These calculated values have been blurred a little, so none is exact.

We report the approximate r2SCAN trap level Et − Ev (2+/1+) for a nearest-neighbor N_O–N_O pair in cubic Y2O3 as 2.07 eV.
For the trap level Et − Ev (0/1-) of Ti_Hf in m-HfO2, approximate PBE0 yields about 4.15 eV.
With approximate HSE06, the trap level Et − Ev (2+/1+) for a nearest-neighbor V_O–F_O pair in monoclinic ZrO2 is 3.31 eV.
Q: What is the approximate r2SCAN trap level Et − Ev (0/1-) for a nearest-neighbor O_i–V_Si pair in zinc-blende Si0.5Ge0.5 (F-43m, atomically ordered alloy) (remark: v_Si–O_i(0) can rearrange into a lower defect; v_Si–O_i(-1) can rearrange into a lower defect)? A: about 0.2 eV.
For the trap level Et − Ev (1+/2-) of a nearest-neighbor Li_Ga–C_N pair in wurtzite GaN (P63mc) (remark: C_N–Li_Ga can rearrange into a lower defect), approximate HSE06 yields 1.99 eV.
Density functional theory with approximate r2SCAN puts the trap level Et − Ev (2+/1+) for a nearest-neighbor C_i–S_C pair in diamond (C) at -0.38 eV.
System: a nearest-neighbor S_C–P_C pair in 4H-SiC; functional: approximate r2SCAN; trap level Et − Ev (1+/0): about 2.54 eV.
When a nearest-neighbor N_O–Hf_Ga pair in beta-Ga2O3 (C2/m) is treated with approximate r2SCAN, the trap level Et − Ev (3+/2+) is about 0.28 eV.
If you need the trap level Et − Ev (2+/1+) for a nearest-neighbor V_O–V_Al pair in alpha-Al2O3 (remark: the host may rearrange around v_Al–v_O(+2)), approximate HSE06 gives about 0.6 eV.
This section concerns a nearest-neighbor W_Hf–La_Hf pair in ordered Hf0.5Zr0.5O2 (Pc, atomically ordered alloy) (remark: some electrons of La_Hf–W_Hf(-4) may be the host's own), whose trap level Et − Ev (2-/4-) in approximate HSE06 is about 5.2 eV.
The approximate PBE0 functional places the trap level Et − Ev (1+/0) for a nearest-neighbor Ta_Hf–Al_Hf pair in ordered Hf0.5Zr0.5O2 (Pc, atomically ordered alloy) at 1.21 eV.
